ML-DFT (r2SCAN) predicts that NaSc₁₀CoSb₄C₁₅ (Immm) has a resistivity ρ at 300 K of 32 micro-ohm cm.